Estimates, from a fitted model

Columns: ML-estimated lattice constant a [ångströms]; ML-estimated atomic volume Ω [Å³]; ML-estimated Debye temperature [kelvins]; ML-estimated thermal conductivity κ [W/(m K)]; ML-estimated heat of formation [eV/atom]
Ca3Ge7Ag2 (R-3m): 6.69 21.5 290 13 -0.39
La3SnI0.186N0.744O0.04 (Pm-3m): 5.822 27.7 217 9 -1.1
BZnSbO (P4/nmm): 4.001 15.95 292 6.0 -0.9
BaNi2As1.96P0.04 (I4/mmm): 4.128 20.0 237 13 -0.72
CeAl2In2 (I4/mmm): 4.414 23.4 242 21 -0.41
Ho3Ca0.25Ba0.25SiS7 (P63): 10.60 21.4 298 1.0 -2.0
Tb2Gd2Ag2S3I8 (P-62c): 9.19 32.6 144 0.44 -1.5
LiMn1.76S0.24O4 (Fd-3m): 8.60 10.27 485 3.0 -2.1
As2Ni2Te (I4/mmm): 3.943 17.41 246 19 -0.29
Re0.89Ta0.11 (Im-3m): 6.62 14.96 345 26 -0.04
Te0.95Se0.05 (P63/mmc): 4.716 33.3 153 1.2 -0.01
Ba0.94Fe4As11.37P0.7 (Im-3): 8.34 17.37 402 3.1 -0.36
K2GeF0.1I5.9O18 (R-3): 10.76 15.68 234 1.0 -0.73
Sr3Mo2N6 (I4/mmm): 5.069 15.96 371 5.8 -0.9
Ba0.6Mg0.4H2N (P43212): 5.847 12.48 342 2.1 -0.61
PrFeCu3 (R-3c): 5.186 16.00 245 13 -0.09
LaCo0.67Ni0.33O3 (R-3c): 5.408 11.37 392 3.4 -2.6
TbSn2Pt2 (I4/mmm): 4.527 21.1 186 19 -0.9
Fe1.51Co0.49MnAl (Fm-3m): 5.615 12.05 470 7.2 -0.22
Yb0.9Tb0.1TaSe4 (I41/amd): 7.59 24.4 181 1.2 -1.3
MgZrCu4 (F-43m): 7.15 14.56 358 24 -0.18
CaTa1.6Nb2.4O11 (P6322): 6.088 12.93 412 2.3 -3.1
PtCrAsO6 (P42nm): 4.469 10.16 540 12 -1.4
Ho8CoSe3 (P63mc): 9.30 24.8 215 1.2 -1.0
Ag2Te9Rh14 (I4/m): 9.52 18.09 245 8 -0.27
K0.1Na0.9CoO2.06 (P63/mmc): 2.960 9.76 599 9 -1.6
Pt2BiAs (F-43m): 4.674 19.49 160 21 -0.36
Mn3Cu0.55Rh0.45N0.87 (Pm-3m): 3.872 12.14 410 10 -0.31
Rb0.3Tl2.7SbBr6 (P42/m): 9.61 33.5 112 0.28 -0.9
NH4Be2ScO3Cl1.94I0.06 (R3): 8.24 12.72 382 2.5 -1.9
K3InSi2O7 (P63/mmc): 6.58 14.73 437 2.4 -2.6
Mg0.98Ag0.02 (P63/mmc): 4.002 23.2 384 120 -0.01